Estimates, from a fitted model

For each compound: ML-estimated energy gap [electronvolts]; ML-estimated formation enthalpy [eV/atom]; ML-estimated optical dielectric constant; ML-estimated temperature of fusion [kelvins]
Ba3RuCl2O5 | 1.57 -2.43 3.73 1400
Pb2Ce0.3Ti0.7O3F2 (#129) | 3.10 -2.51 4.59 1200
S0.9Se0.1O3 | 5.51 -1.16 2.51 320
Cu0.4Ag0.1SnBa1.75O4 | 2.34 -2.41 4.03 1700
KGeAgS3 | 2.55 -0.71 4.77 890
CaH2Cl2O7 (#14) | 7.63 -0.85 2.53 540
Gd3WBr3O6 | 3.40 -2.94 4.61 1700
AgCu2PSe4 | 1.44 -0.20 9.3 940
ZnAl0.9Sc0.1NO | 3.95 -1.83 3.88 2100
PrBiO3 | 2.70 -2.48 5.4 1700
Zn3WN4 | 2.73 -0.37 6.0 1700
Pr2GeNiO6 | 3.28 -2.80 4.38 2000
BaGe2Se5 | 2.05 -0.88 6.1 1000
Sc3TiS7Al | 0.75 -1.88 7.9 1700
PbBi0.88Sb1.12Te4 | 0.19 -0.21 37.4 870
TlAlTa2S6 | 0.81 -1.09 9.0 1400
Si0.2Ga2Ge0.8SnS6 | 2.26 -0.68 6.5 1000
Cu2ZnSn0.4Si0.6S4 | 2.17 -0.65 6.4 1300
KSrPSe4 | 2.76 -1.16 4.71 1000
Se0.84O0.16 | 1.96 -0.15 7.1 450
Nd2(SeO3)3 | 4.45 -2.09 3.64 1100
ZrW2O7.99S0.01 | 3.99 -2.61 3.30 1700
K2DyCu3S4 | 2.07 -1.21 5.8 1300
Fe0.08B0.92Pb6BrO7 | 2.63 -1.44 5.1 1000